ML estimates for possibly hypothetical materials (not simulated directly).

When Ba-doped W at 900 K is calculated with ML-r²SCAN, the ΔG_seg (bulk → GB) is -3.05 eV.

When the CaZn2P2(0001)/zinc telluride (111)B heterointerface is calculated with ML-r2SCAN+rVV10 with HSE06 band edges, the E_v(CaZn2P2) - E_v(ZnTe) is 0.42 eV.

When F-terminated diamond(111) with a ScPd overlayer is calculated with ML-r²SCAN, the interfacial energy per unit area (γ_int) is -4.98 J m-2.

When the interface of PbHf0.75Ge0.25O3 with BaHf0.75Sn0.25O3 on Ba0.5Pb0.5HfO3(001) is calculated with an ML model of a dielectric-dependent hybrid + spin-orbit coupling (remark: this method failed a lab check), the E_v(PbHf0.75Ge0.25O3) - E_v(BaHf0.75Sn0.25O3) is 1.07 eV.

When Im-3m V(110) on P63mc AlN(11-20), fit 2 is calculated with ML-r2SCAN+rVV10 with HSE06 band edges (remark: this method failed a lab check), the n-type barrier height is 2.28 eV.

We ran ML-r²SCAN on potassium phosphide (K3P) (P63/mmc) (remark: without LO-TO splitting) and found that its highest phonon wavenumber at q = 0 (without LO–TO splitting) is 182 cm^-1.

We ran ML-r2SCAN+rVV10 on C3H4N4 (P-1) (remark: without LO-TO splitting) and found that its highest phonon wavenumber at q = 0 (without LO–TO splitting) is 3459 cm^-1.

We ran ML-r²SCAN on Pu7TaO13 (P-1) and found that its bulk resistivity at room temperature is 124 μΩ·cm.

When the vanadium ditelluride–antimonene monolayer interface is calculated with ML-r2SCAN+rVV10 with HSE06 band edges (remark: this method failed a lab check), the n-type barrier height is 1.23 eV.

We ran ML-HSE on BaCuMgTe3 (Cmcm) and found that its estimated E_g is 0.00 eV.

When Gd4Cu3O9 (P21/c) is calculated with ML-r²SCAN, the G-modulus is 60 GPa.

We ran ML-r2SCAN, averaged at 300 K, over all directions on β-Cs2I4O11 and found that its direction-averaged hole mass is 3.9 m_0.